Properties predicted by machine learning (not first-principles results):

| crystal | symmetry | method | maximum thin-film energy harvesting figure of merit [GPa] |
|---|---|---|---|
| BaGa2ZrS6 | P1 | ML-DFT-r2SCAN | 1.08 |
| ordered Mg0.2Cd0.8S | R3m | ML-r²SCAN+rVV10 and r²SCAN | 1.76 |
| Cd2Be3Se4S | P2_1 | ML-r²SCAN+rVV10 and r²SCAN | 0.27 |
| CsTbAl2P2S9 | P21 | ML-DFT-r2SCAN | 0.37 |
| As2Se2S | R3m | ML-r²SCAN+rVV10 and r²SCAN | 5.73 |
| Ge2Te3 | C2 | ML-r²SCAN+rVV10 and r²SCAN | 1.12 |
| Na2LiAsO4 | Cmc2_1 | ML-DFT-r2SCAN | 4.49 |
| Na5Bi4Si4O16F | I-4 | ML-DFT-r2SCAN | 1.18 |
| CdTiO3 | R3c | ML-DFT-r2SCAN | 28.56 |
| AgCuCdSiTe4 | I-4 | ML-r²SCAN+rVV10 and r²SCAN | 0.08 |
| BaAg2SnSeS3 | P1 | ML-r²SCAN+rVV10 and r²SCAN | 0.52 |
| CaLaMnSnO6 | P1 | ML-r²SCAN+U and HSE06 | 0.97 |
| Ag2ZnGeSe4 | P1 | ML-DFT-r2SCAN | 0.89 |
| AsSb3Se6 | Cm | ML-r²SCAN+rVV10 and r²SCAN | 1.83 |
| AcMnCu2SnHS5 | Pmn21 | ML-r²SCAN and PBEsol+U | 1.20 |
| NiAlZrO6 | I4mm | ML-r²SCAN+U and HSE06 | 2.89 |
| InSc3O6 | Cm | ML-DFT-r2SCAN | 9.19 |
| Cu2NiSnS4 | I-4 | ML-r²SCAN and HSE06 | 0.29 |
| HfRh2O6 | Cm | ML-r²SCAN+U and HSE06 | 7.48 |
| NiRhReO6 | P4_2nm | ML-r²SCAN+U and HSE06 | 2.76 |
| PdCuMgSiTe4 | I-4 | ML-r²SCAN+rVV10 and r²SCAN | 0.22 |
| NaGaSePo | Cm | ML-DFT-r2SCAN | 0.85 |
| SmAsO4 | P6_422 | ML-DFT-r2SCAN | 0.12 |
| NiAlCr4S8 | C2 | ML-r²SCAN and PBEsol+U | 0.36 |
| BaZrSi3O9 | Cc | ML-DFT-r2SCAN | 0.61 |
| Mg2BeS3 | Imm2 | ML-DFT-r2SCAN | 1.09 |
| ordered ZnTe0.8S0.2 | I-4 | ML-r²SCAN+rVV10 and r²SCAN | 0.00 |
| ZnHfS3 | R3c | ML-DFT-r2SCAN | 1.13 |
| C13H8N2OTe | C2 | ML-DFT-r2SCAN | 0.74 |
| LaSiAlO5 | P31 | ML-DFT-r2SCAN | 2.80 |
| MgSnAsSb | Cc | ML-r²SCAN+rVV10 and r²SCAN | 0.06 |
| Na2CaSi | P-43m | ML-DFT-r2SCAN | 0.12 |